Estimates, from a fitted model

# ML-estimated band gap [eV]; ML-estimated incompressibility [gigapascals]; ML-estimated energy of formation [eV/atom]; ML-estimated Young's modulus E [GPa]; ML-estimated total thermal conductivity [W m⁻¹ K⁻¹]
Ba2O3 3.51 72 -2.45 77 1.62
Te2S0.8Se0.2O7 3.74 44.1 -1.21 52 1.25
Ce3Mn0.3Zn0.7GaTe7 0.85 43.1 -1.27 52 0.77
Ag3NbS3.8As0.2 2.23 29.7 -0.50 31.3 0.72
SnS1.9Se0.1 2.06 30.7 -0.52 52 3.21
Al0.18Cd0.82Sb0.1Te0.9 1.49 39.4 -0.48 40.5 1.01
Ba4Ge3S9I2 2.78 29.7 -1.46 37.5 0.71
NaF0.17Cl0.83 8.34 27.8 -2.22 38.7 4.29